Properties predicted by machine learning for known or invented materials.

We ran ML-r2SCAN on Y6ZrS8 (space group Fm-3m) and found that its plasma frequency is 4.37 eV. When TaAl₃Pt₃ (space group R3̄m) is calculated with ML-r2SCAN, the plasma frequency is 4.07 eV.